# Values estimated by a neural network for known or invented materials

[ML-r2SCAN+rVV10] CdCa3O4 [Pmn21], (010) slab: ionisation energy = 4.45 eV
[ML-r²SCAN] SnTi2CaO6 [Amm2], (100) slab: ionisation energy = 5.00 eV
[ML-r²SCAN] VCsB2O6 [Pmn21], (010) slab: ionisation energy = 6.41 eV
[ML-r²SCAN] stibivanite-2O (VSb2O5), (101) slab: ionisation energy = 4.93 eV
[ML-r²SCAN] Cs2PbF4 [I4/mmm], (114) surface: ionisation energy = 4.78 eV
[ML-r2SCAN+rVV10] Bi4Th3 [I-43d], (100) slab: ionisation energy = 4.07 eV
[ML-r²SCAN] Ag2Zn(TiO3)2 [R-3], (01-18) surface: ionisation energy = 6.00 eV
[ML-r²SCAN] yttrium zirconate [Cm], (130) slab: ionisation energy = 5.98 eV
[ML-r²SCAN] HfTi2O6 [I4/mmm], (100) surface: ionisation energy = 7.18 eV
[ML-r²SCAN] LiCdGeNbO6 [Pc], (10-4) surface: ionisation energy = 6.99 eV
[ML-r2SCAN+rVV10] ordered K0.5Li0.5SnN [Pmn21], (110) slab: ionisation energy = 3.07 eV
[ML-r²SCAN] ordered Mg3As1.5P0.5 [P42/nmc], (100) slab: ionisation energy = 4.71 eV
[ML-r²SCAN] BiLuO3 [P21/m], (20-3) slab: ionisation energy = 5.17 eV
[ML-r2SCAN+rVV10] W2Al3Bi3S13 [P312], (0001) slab: ionisation energy = 4.62 eV
[ML-r²SCAN] GaScSr4Sb2O12 [P21/c], (010) slab: ionisation energy = 6.18 eV
[ML-r²SCAN] AgMgC2O6 [P-1], (10-2) slab: ionisation energy = 6.91 eV
[ML-r²SCAN] SeMn6O12 [P2/m], (10-1) slab: ionisation energy = 5.76 eV
[ML-r2SCAN+U] WCs3F8 [I-42m], (112) slab: ionisation energy = 4.58 eV
[ML-r2SCAN+rVV10] LaCsS2 [R-3m], (10-14) slab: ionisation energy = 4.55 eV
[ML-r2SCAN+rVV10] AlP [P-3m1], (0001) surface: ionisation energy = 5.64 eV
[ML-r²SCAN] CuCsS2 [Cmcm], (111) slab: ionisation energy = 4.10 eV
[ML-r²SCAN] copper germanium selenide [Cmc21], (110) slab: ionisation energy = 5.12 eV
[ML-r2SCAN+rVV10] InRbTe2 [R-3m], (10-14) slab: ionisation energy = 4.60 eV
[ML-r²SCAN] potassium gadolinium double tungstate [Pbcn], (010) slab: ionisation energy = 5.74 eV